Br4Ge19Sb4 [P-43n, No. 218]; ML-r2SCAN0 (remark: without LO-TO splitting); highest zone-center phonon frequency 294 cm-1
Pb2GeO4 [P21/c]; ML-B3LYP (remark: without LO-TO splitting); highest zone-center phonon frequency 773 cm-1